formula, symmetry, case, functional, remark, (−/0) charge transition level above the VBM [eV]
Ag3AsSe4, Pmn21, S_As defect, ML-DFT-HSE06, further charges may be stable, 0.72